Estimates from a network trained on simulations for known or invented materials

Si0.125Ge0.78125Sn0.09375/gallium arsenide, coherently strained to (110)-oriented GaAs / ML-HSE06 with spin–orbit coupling (remark: this method failed a lab check) / ΔEv (Si0.125Ge0.78125Sn0.09375 relative to GaAs): 0.68 eV
InAs1−xPx (x = 0.4375)/Zn0.125Hg0.875S0.125Se0.875, coherently strained to (001)-oriented InP / ML-HSE06 with spin–orbit coupling (remark: this method failed a lab check) / ΔEv (InAs0.5625P0.4375 relative to Zn0.125Hg0.875S0.125Se0.875): 0.04 eV
In0.125Al0.875As0.75P0.25/Al0.5Ga0.5As0.875P0.125, coherently strained to (001)-oriented InP / ML-HSE06 with spin–orbit coupling (remark: this method failed a lab check) / ΔEv (In0.125Al0.875As0.75P0.25 relative to Al0.5Ga0.5As0.875P0.125): -0.27 eV
InxGa1−xSb (x = 0.1875)/Al0.375Ga0.625As0.375Sb0.625, coherently strained to (001)-oriented GaSb / ML-HSE06 with spin–orbit coupling (remark: this method failed a lab check) / ΔEv (In0.1875Ga0.8125Sb relative to Al0.375Ga0.625As0.375Sb0.625): 0.30 eV
AlxGa1−xP (x = 0.75)/Al0.5Ga0.5As0.0625P0.9375, coherently strained to (001)-oriented GaP / ML-HSE06 with spin–orbit coupling (remark: this method failed a lab check) / ΔEv (Al0.75Ga0.25P relative to Al0.5Ga0.5As0.0625P0.9375): -0.21 eV
Al0.0625Ga0.9375As0.3125P0.6875/InxAl1−xSb (x = 0.25), coherently strained to (001)-oriented GaSb / ML-HSE06 with spin–orbit coupling (remark: this method failed a lab check) / ΔEv (Al0.0625Ga0.9375As0.3125P0.6875 relative to In0.25Al0.75Sb): -0.17 eV
InAs0.5P0.5/In0.6875Al0.3125As on InP(001) / ML-HSE06 with spin–orbit coupling (remark: this method failed a lab check) / ΔEv (InAs0.5P0.5 relative to In0.6875Al0.3125As): -0.02 eV
Mg0.1875Zn0.8125O/In0.0625Al0.9375N on Al0.75Ga0.25N(10−10) / ML-HSE06 with spin–orbit coupling (remark: this method failed a lab check) / ΔEv (Mg0.1875Zn0.8125O relative to In0.0625Al0.9375N): 0.63 eV
ZnS1−xTex (x = 0.6875)/ZnS1−xTex (x = 0.5), coherently strained to (001)-oriented In0.125Al0.875As / ML-HSE06 with spin–orbit coupling (remark: this method failed a lab check) / ΔEv (ZnS0.3125Te0.6875 relative to ZnS0.5Te0.5): 0.37 eV
gallium nitride/Mg0.0625Cd0.1875Zn0.75O, coherently strained to (10−10)-oriented AlN / ML-HSE06 with spin–orbit coupling (remark: this method failed a lab check) / ΔEv (GaN relative to Mg0.0625Cd0.1875Zn0.75O): -0.14 eV
InxAl1−xP (x = 0.0625)/gallium arsenide, coherently strained to (001)-oriented GaAs0.9375Sb0.0625 / ML-HSE06 with spin–orbit coupling (remark: this method failed a lab check) / ΔEv (In0.0625Al0.9375P relative to GaAs): -0.86 eV
zinc telluride/In0.0625Al0.25Ga0.6875Sb, coherently strained to (001)-oriented InAs / ML-HSE06 with spin–orbit coupling (remark: this method failed a lab check) / ΔEv (ZnTe relative to In0.0625Al0.25Ga0.6875Sb): -0.69 eV
In0.625Ga0.375As0.9375P0.0625/indium phosphide, coherently strained to (001)-oriented GaP / ML-HSE06 with spin–orbit coupling (remark: this method failed a lab check) / ΔEv (In0.625Ga0.375As0.9375P0.0625 relative to InP): 0.52 eV
InxGa1−xAs (x = 0.0625)/InxAl1−xP (x = 0.3125), coherently strained to (001)-oriented In0.625Al0.375As / ML-HSE06 with spin–orbit coupling (remark: this method failed a lab check) / ΔEv (In0.0625Ga0.9375As relative to In0.3125Al0.6875P): 0.68 eV
indium arsenide/In0.3125Al0.6875As0.625Sb0.375, coherently strained to (001)-oriented InP0.5625Sb0.4375 / ML-HSE06 with spin–orbit coupling (remark: this method failed a lab check) / ΔEv (InAs relative to In0.3125Al0.6875As0.625Sb0.375): -0.11 eV
InxAl1−xAs (x = 0.8125)/In0.25Al0.4375Ga0.3125As, coherently strained to (001)-oriented In0.625Ga0.375P / ML-HSE06 with spin–orbit coupling (remark: this method failed a lab check) / ΔEv (In0.8125Al0.1875As relative to In0.25Al0.4375Ga0.3125As): 0.33 eV